* MnHf₃Ta₆ in R3, Hf–Mn antisite pair, charge: 0: ML-DFT-r2SCAN energy cost of swapping two nearby atoms 0.07 eV